Calculated results with some random noise added

4H-CSi [P6_3mc, hexagonal], H_i–N_C
functional: approximate HSE
Eb for neutral defects (isolated defects minus complex): 2.43 eV

wurtzite GaN [P63mc], Al on Ga's site next to Be on Ga's site
functional: approximate HSE
Eb for Al_Ga⁰ + Be_Ga⁻ ⇌ (Al_Ga–Be_Ga)⁻ (isolated defects minus complex): -0.15 eV